Values estimated by a neural network for materials that may not exist (not first-principles results)

The (010) facet of RbSmP₄O₁₂ [C2/c, monoclinic] (from the bulk band edges) was studied in ML-HSE06 (remark: 4f levels left out), where its ionization potential equals 9.07 eV.
Within ML-r2SCAN+U, Tl₂(C₂H₂O₄)(C₂O₄) [P2₁/c, monoclinic] (remark: without LO-TO splitting) is found to have a top optical phonon of 2792 cm⁻¹.
Ba2PdV2O8 [C2/m] was studied in ML-r2SCAN, where its mean lattice thermal conductivity with one isotope of each element at 300 K by the Boltzmann equation in r2SCAN equals 2.35 W/(m K).
the a-ZrO₂–crystalline MoCrN₂ interface was studied in ML-r2SCAN (remark: a learned potential made the glass), where its unrelaxed work of separation equals 2.33 J/m².